Estimates, from a fitted model

For each compound: ML-estimated highest phonon frequency [cm⁻¹]; ML-estimated average volume per atom [Å³]; ML-estimated Debye temperature [kelvins]; ML-estimated formation enthalpy [eV atom⁻¹]; ML-estimated linear thermal expansion coefficient [10⁻⁶/K]
Fe0.4Sm0.6Te0.92: 190, 27.2, 201, -1.14, 14.7
fluorine: 1100, 15.15, 157, -0.22, 44.1
K3TeS3Cl: 400, 30.2, 187, -1.17, 33.2
La3BrO4: 500, 19.01, 310, -3.64, 14.0
Ba2Al2Se5: 440, 29.1, 202, -1.73, 13.8
KTl3PdCl6: 310, 29.2, 135, -1.19, 34.9
selenium tetrafluoride: 760, 15.68, 184, -1.68, 35.9
HoFeS4: 430, 19.25, 320, -1.20, 10.9